Estimates, from a fitted model

# ML-estimated band gap energy [electron-volts]; ML-estimated Young's modulus [GPa]
Ba3Se2S 3.4 61
BaIn2GeSe6 2.1 44.0
Cu2.05Mn0.9604Ge0.0196Sn0.99Se4 1.2 54
ScClS 3.2 50
Cu2Zn0.72Mg0.28SnS4 1.5 74
europium praseodymium vanadium oxide (Eu0.6Pr0.4VO4) 2.9 118
Ba0.91Sr1.09ZnWO6 3.6 153
SrS2.1O0.9 2.7 50
SiClO 6.0 23.5
indium gallium nitride (In0.03Ga0.97N) 3.1 273
Sb2S1.8Te1.2 0.80 38.9
BaZn1.98Mg0.02P2 0.69 83
Pb0.96Sn0.04Se 0.16 67
NiB2S4 1.6 104
Rb2Sn(PSe3)2 2.0 21.7
NiSF8 5.4 25.5